scheelite-type CaWO4(001)/tetragonal ZnSnAs2(100) heterojunction by ML-r2SCAN+rVV10 with HSE06 band edges → valence offset (film less substrate) -4.2 eV
monoclinic Sc4Tm11S22 (scandium thulium sulfide) (space group C2/m), (001) slab by ML-r2SCAN → work function 4.3 eV
rhombohedral Hf2TiGeMo3(11-23) (space group R3m) by ML-r2SCAN → surface energy 2.4 J/m²
monoclinic ZnZrSmAu2Pd2As4 (space group Pm) by ML-r2SCAN → energy of formation -0.7 eV per atom